Estimates for ideal, clean interfaces

1. Ti(0001) deposited on diamond-structured C(001): ML-r2SCAN+rVV10 (remark: this method failed its lab check) reversible work per unit area to separate the interface into two free surfaces 5.38 J m⁻²
2. orthorhombic Ru2Si(001) deposited on hexagonal Pt2B(0001): ML-r2SCAN+rVV10 work per unit area to separate the interface into two free surfaces 3.65 J m⁻²
3. rhombohedral B6As(10-11) deposited on orthorhombic BiInO3(010): ML-r2SCAN+rVV10 work per unit area to separate the interface into two free surfaces 2.75 J m⁻²
4. β′-TaRu(110) deposited on cubic YMg(111): ML-r2SCAN+rVV10 work per unit area to separate the interface into two free surfaces 2.87 J m⁻²
5. P-3m1 TiSe2(0001) on Pm-3m SrHg(111): ML-r2SCAN+rVV10 work per unit area to separate the interface into two free surfaces 1.38 J m⁻²
6. rock-salt KI(110) deposited on scheelite CaWO4(112): ML-r2SCAN+rVV10 work per unit area to separate the interface into two free surfaces 0.37 J m⁻²
7. cubic VN(100) deposited on orthorhombic RuP2(101): ML-r2SCAN+rVV10 (remark: this method failed a lab check: work of separation) work per unit area to separate the interface into two free surfaces 1.64 J m⁻²
8. α2-Ti3Al(0001) deposited on rhombohedral ZnPdF6(0001): ML-r2SCAN+rVV10 (remark: this method failed a lab check: work of separation) work per unit area to separate the interface into two free surfaces 8.23 J m⁻²